Rough figures, taken from calculations and perturbed at random.

Result for IrTe<sub>2</sub> in contact with Si(100) (remark: this method failed its lab check), approximate r²SCAN with HSE06 band edges level, hole barrier height: 0.46 eV.
For reference, the approximate r2SCAN impurity segregation energy (interface minus bulk In<sub>0.5</sub>Ga<sub>0.5</sub>As) for Sc in place of Al, Ga or In at the interface of In0.5Al0.5As on In0.5Ga0.5As(001) (0.72×10¹⁴ per cm²) is -0.05 eV.
In the case of palladium diffusing interstitially in α-quartz SiO<sub>2</sub> (charge state 0), the barrier to migration in the [0 0 1] direction from approximate r2SCAN is 0.30 eV.
Modelling Bi substituting for As or P at the In<sub>0.5</sub>Al<sub>0.5</sub>As/InP(001) interface (1.43×10¹⁴ per cm²) with approximate r2SCAN, one finds that the dopant energy on the As sublattice deep inside In<sub>0.5</sub>Al<sub>0.5</sub>As, relative to the primary interface site is about 0.1 eV.
With approximate r2SCAN, the diffusion activation energy Q for vacancy-assisted diffusion of substitutional germanium on platinum sites in Pt is about 1.35 eV.
In approximate HSE06, the interface segregation energy E<sub>seg</sub> with respect to bulk Ge associated with Sb in place of Ge or Si at the interface of Si0.5Ge0.5 on Ge(001) (1.55×10¹⁴ per cm²) (remark: the alloy is an ordered stand-in) is -0.08 eV.
As for C on B's site next to C on B's site in h-BN (P63/mmc), the (0/-) defect level above the top of the valence band with approximate PBE0 comes out at about 5.63 eV.
System: vacancy-assisted diffusion of substitutional platinum on nickel sites in orthorhombic NiSi; functional: approximate r2SCAN; maximum saddle-point energy of jumps in which the solute moves: about 3.4 eV.
